Estimates, from a fitted model

# ML-estimated energy gap [electron-volts]; ML-estimated formation energy [eV/atom]; ML-estimated Debye temperature θ_D [kelvin]; ML-estimated dielectric constant
K0.5Cs0.5B3P2S10, 3.4, -0.62, 238, 7.1
Ba₂Mn₂Ag₃P₅O₁₈, 3.6, -2.41, 354, 10.3
Rb4MnI6, 4.0, -1.47, 114, 5.8
yttrium iron titanium oxide Y₂FeTiO₆, 1.2, -3.25, 504, 22.0
Na₃AsH₂O₅, 4.9, -1.68, 376, 6.3
manganese rhenium nitride MnReN₄, 1.3, -0.02, 438, 16.9
Cr₂GeO₄F₂, 3.4, -2.45, 571, 8.6
Cu₀.₉Ag₁.₁ZnSnS₄, 1.6, -0.53, 265, 10.0